Approximate values from a learned model for materials that may not exist

AuIrF6 (space group C2/m, no. 12) by ML-r²SCAN+rVV10 → pressure coefficient of the band gap dE_g/dP -11 meV/GPa
ScCrCdMo2S9 (space group P1, no. 1) by ML-r²SCAN → pressure coefficient of the band gap dE_g/dP -24 meV/GPa
Rb6Li3Ti2F17 (space group P-3m1, no. 164) by ML-r²SCAN → pressure coefficient of the band gap dE_g/dP 11 meV/GPa
LiAlSe3O6Br4 (space group Pnma, no. 62) by ML-r²SCAN+rVV10 → pressure coefficient of the band gap dE_g/dP -15 meV/GPa
RbHoW2O8 (space group R3m, no. 160) by ML-r²SCAN (remark: 4f levels left out) → pressure coefficient of the band gap dE_g/dP 5 meV/GPa
YGaH2Br8 (space group Imm2) by ML-r²SCAN+rVV10 → pressure coefficient of the band gap dE_g/dP -125 meV/GPa
Na3VO4 (space group I-42m) by ML-r²SCAN → pressure coefficient of the band gap dE_g/dP 31 meV/GPa
SbF3 (space group R-3, no. 148) by ML-r²SCAN+rVV10 → pressure coefficient of the band gap dE_g/dP -75 meV/GPa
VWO4 (space group Cmmm) by ML-r²SCAN+U → pressure coefficient of the band gap dE_g/dP -17 meV/GPa
LuAlCO (space group P63mc, no. 186) by ML-r²SCAN → pressure coefficient of the band gap dE_g/dP -2 meV/GPa
Sc3Al5GaN9 (space group R-3m, no. 166) by ML-r²SCAN → pressure coefficient of the band gap dE_g/dP 0 meV/GPa
K7SrLa2B15O30 (space group R32, no. 155) by ML-r²SCAN → pressure coefficient of the band gap dE_g/dP 61 meV/GPa